{"formula": "tetragonal Ti4Sr3CaO12", "sg": "I4mm", "case": "neutral missing O atom, O-rich growth conditions", "xc": "ML-r2SCAN", "E_f [eV]": 5.10}
{"formula": "monoclinic AlInLi2Te4", "sg": "C2", "xc": "ML-r2SCAN+rVV10", "remark": "without LO-TO splitting", "highest phonon wavenumber at q = 0 (without LO–TO splitting) [1/cm]": 368}
{"formula": "tetragonal PtNaKSiTe4", "sg": "I4/mcm", "xc": "ML-r2SCAN+rVV10", "formation energy per atom [eV per atom]": -0.63}
{"formula": "orthorhombic Na4Ge3Se4S4", "sg": "Pnma", "xc": "ML-r2SCAN+rVV10", "shear modulus [GPa]": 9.5}